Estimates for ideal, clean interfaces

compound & method & remark & work of separation [J m⁻²] \\
\hline
bcc Ta (111) on top of orthorhombic Mo$_{2}$C (010) & ML-estimated r2SCAN+rVV10 & - & 5.7 \\
hexagonal YCu$_{5}$ (10-10) on top of cubic HfN (100) & ML-estimated r2SCAN+rVV10 & - & 2.58 \\
Pu2C3-type Y$_{2}$C$_{3}$ (110) on top of fluorite-type PrH$_{2}$ (110) & ML-estimated r2SCAN+rVV10 & - & 2.02 \\
titanium monosilicide (001) on top of barium hexafluorostannate (11-20) & ML-estimated r2SCAN+rVV10 & this method failed a lab check: work of separation & 1 \\
bcc Li (110) on top of orthorhombic Cu$_{3}$Ge (100) & ML-estimated r2SCAN+rVV10 & - & 1.91 \\
C49 ZrSi$_{2}$ (001) on top of rhombohedral MoB$_{2}$ (10-11) & ML-estimated r2SCAN+rVV10 & - & 3.74 \\
I4/mmm VNi3(001) on Pm-3m LaCd(100) & ML-estimated r2SCAN+rVV10 & - & 3.31 \\
Ca (001) deposited on BaO (110) & ML-estimated r2SCAN+rVV10 & this method failed a lab check: a work of adhesion's change between two substrates & 1.02 \\
hexagonal WSe$_{2}$ (0001) on top of tetragonal La$_{2}$Pd$_{2}$O$_{5}$ (100) & ML-estimated r2SCAN+rVV10 & - & 0.4 \\
tetragonal HfH$_{2}$ (101) on top of hexagonal Nb$_{3}$S$_{4}$ (11-20) & ML-estimated r2SCAN+rVV10 & - & 1.39 \\
orthorhombic TiSi (001) on top of tetragonal TiGa$_{3}$ (101) & ML-estimated r2SCAN+rVV10 & - & 2.83 \\
K (110) deposited on SnO$_{2}$ (101) & ML-estimated r2SCAN+rVV10 & this method failed a lab check: a work of adhesion's change between two substrates & 1.76 \\